Neural-network predictions for known or invented materials:

Crystal, Symmetry, Method, Static dielectric constant
erbium orthoborate, R3̄c, ML-r²SCAN, 11.6